Values estimated by a neural network for real and hypothetical materials.

Formula & Functional & Remark & Result \\
\hline
GaN with an a-Sc0.5B0.5O1.09N0.27 overlayer & ML-r2SCAN with hybrid band edges & a learned potential made the glass; this method failed a lab check & conduction band offset (Sc0.5B0.5O1.09N0.27 relative to GaN) 2.51 eV \\
amorphous Al0.6Hf0.4O1.7 on 4H-SiC & ML-r2SCAN with hybrid band edges & a learned potential made the glass; this method failed a lab check & conduction band offset (Al0.6Hf0.4O1.7 relative to 4H-SiC) 1.11 eV \\
GaN with an a-Hf0.5Zr0.5O1.45N0.36 overlayer & ML-r2SCAN with hybrid band edges & a learned potential made the glass; this method failed a lab check & conduction band offset (Hf0.5Zr0.5O1.45N0.36 relative to GaN) 1.01 eV \\
monolayer WS2 with an a-Sr0.8Si0.2O1.2 overlayer & ML-r2SCAN with hybrid band edges & a learned potential made the glass; this method failed a lab check & conduction band offset (Sr0.8Si0.2O1.2 relative to WS2) 3.17 eV \\
AlGaAs2 with an a-Zr0.7Al0.3O1.13N0.48 overlayer & ML-r2SCAN with hybrid band edges & a learned potential made the glass; this method failed a lab check & conduction band offset (Zr0.7Al0.3O1.13N0.48 relative to AlGaAs2) 0.49 eV \\
GaP with an a-Ti0.9Sc0.1O1.95 overlayer & ML-r2SCAN with hybrid band edges & a learned potential made the glass; this method failed a lab check & conduction band offset (Ti0.9Sc0.1O1.95 relative to GaP) 0.13 eV \\
amorphous Al0.5Ca0.5O0.91N0.23 on GaN & ML-r2SCAN with hybrid band edges & a learned potential made the glass; this method failed a lab check & conduction band offset (Al0.5Ca0.5O0.91N0.23 relative to GaN) 1.46 eV \\
GaN with an a-Sr0.8Mg0.2O overlayer & ML-r2SCAN with hybrid band edges & a learned potential made the glass; this method failed a lab check & conduction band offset (Sr0.8Mg0.2O1 relative to GaN) 1.14 eV \\
GaN with an a-Sc0.9Ba0.1O1.45 overlayer & ML-r2SCAN with hybrid band edges & a learned potential made the glass; this method failed a lab check & conduction band offset (Sc0.9Ba0.1O1.45 relative to GaN) 1.83 eV \\
4H-SiC with an a-P0.5Ti0.5O1.37N0.59 overlayer & ML-r2SCAN with hybrid band edges & a learned potential made the glass; this method failed a lab check & conduction band offset (P0.5Ti0.5O1.37N0.59 relative to 4H-SiC) 0.42 eV \\
GaN with an a-Zn0.6Ti0.4O1.4 overlayer & ML-r2SCAN with hybrid band edges & a learned potential made the glass; this method failed a lab check & conduction band offset (Zn0.6Ti0.4O1.4 relative to GaN) 0.93 eV \\
GaN with an a-Al0.5Zr0.5O1.5N0.17 overlayer & ML-r2SCAN with hybrid band edges & a learned potential made the glass; this method failed a lab check & conduction band offset (Al0.5Zr0.5O1.5N0.17 relative to GaN) 1.63 eV \\